Values estimated by a neural network for known or invented materials (not simulated directly):

ML-r²SCAN+rVV10 gives amorphous S66Zn27In7 oxide (remark: a learned potential made the glass) a formation energy of -1.83 eV/atom.

ML-r²SCAN+rVV10 gives amorphous Al51Bi49 oxide (remark: a learned potential made the glass) a formation energy of -2.28 eV/atom.

ML-r²SCAN+rVV10 gives amorphous Ni45Ta35Mo11Nb9 oxide (remark: a learned potential made the glass) a formation energy of -2.50 eV/atom.

ML-r²SCAN+rVV10 predicts that glassy In0.62Mg0.22Si0.16O1.47 (remark: a learned potential made the glass) has a formation energy of -2.21 eV/atom.

ML-r²SCAN+rVV10 predicts that amorphous Ga5Te79S16 (remark: a learned potential made the glass) has a formation energy of 0.04 eV/atom.

ML-r²SCAN+rVV10 predicts that glassy Si0.72B0.17Zr0.11O1.915 (remark: a learned potential made the glass) has a formation energy of -2.96 eV/atom.

ML-DFT-r2SCAN predicts that melt-quenched amorphous B21Co37Ta42 (remark: a learned potential made the glass) has a formation energy of -0.13 eV/atom.

ML-r²SCAN+rVV10 predicts that amorphous Ta64Y36 oxide (remark: a learned potential made the glass) has a formation energy of -3.34 eV/atom.

ML-r²SCAN+rVV10 gives glassy Y0.37Al0.28B0.18Ge0.17O1.585 (remark: a learned potential made the glass) a formation energy of -3.09 eV/atom.

ML-r²SCAN+rVV10 gives glassy Sc0.54Y0.46O1.5 (remark: a learned potential made the glass) a formation energy of -3.77 eV/atom.

ML-r²SCAN+rVV10 predicts that glassy Si0.66Al0.34OxNy (N/(N+O) = 0.49) (remark: a learned potential made the glass) has a formation energy of -2.03 eV/atom.

ML-r²SCAN+rVV10 predicts that glassy Ge5Sb13Se17Te65 (remark: a learned potential made the glass) has a formation energy of 0.03 eV/atom.

ML-r²SCAN+rVV10 gives amorphous Si69Ti31 oxide (remark: a learned potential made the glass) a formation energy of -3.04 eV/atom.

ML-r²SCAN+rVV10 gives amorphous Sn40Ga36Pb24 oxide (remark: a learned potential made the glass) a formation energy of -1.79 eV/atom.

ML-r²SCAN+rVV10 predicts that glassy Ge23S8Si7Te62 (remark: a learned potential made the glass) has a formation energy of 0.00 eV/atom.

ML-r²SCAN+rVV10 gives glassy In18Se44Sn38 (remark: a learned potential made the glass) a formation energy of -0.28 eV/atom.